Surrogate-model predictions

baddeleyite-type hafnia, F-on-O substitution adjacent to an Ag-on-Hf substitution
functional: estimated hybrid DFT (HSE06)
remark: shallow levels aren't counted
donor level (+1/0) above E$_v$: 0.61 eV

monoclinic zirconium dioxide (space group P2$_1$/c), Mo-on-Zr substitution adjacent to an In-on-Zr substitution
functional: ML-hybrid DFT (HSE06)
remark: shallow levels aren't counted
donor level (+1/0) above E$_v$: 2.95 eV

quartz (silica) (space group P3$_2$21), Si vacancy defect adjacent to a N-on-O substitution
functional: ML-predicted hybrid DFT (HSE06)
remark: shallow levels aren't counted
acceptor level (0/-1) above E$_v$: 3.77 eV

C (space group Fd-3m), Mg on C's site next to interstitial Cr
functional: ML-hybrid DFT (HSE06)
remark: shallow levels aren't counted
double donor level (+2/+1) above E$_v$: 0.76 eV

monoclinic ordered Hf$_{0.5}$Zr$_{0.5}$O$_2$ (space group Pc), Si-on-Zr substitution adjacent to an As-on-Hf substitution, alloy in an ordered configuration
functional: estimated hybrid DFT (HSE06)
remark: shallow levels aren't counted
transition level (+1/-1) above E$_v$: 3.47 eV

h-BN (space group P63/mmc), As on N's site next to interstitial Cl
functional: estimated hybrid DFT (HSE06)
remark: shallow levels aren't counted
donor level (+1/0) above E$_v$: 3.48 eV